Estimated by a model fitted to DFT

crystal, functional, remark, work of separation [J/m²]
4H SiC(0001)A on SnS2(0001) [P-3m1], surrogate r2SCAN+rVV10, -, 1.52
NbP(101) [I4_1md] on MgBr2(0001) [P-3m1], surrogate r2SCAN+rVV10, this method failed a lab check: work of separation, 0.24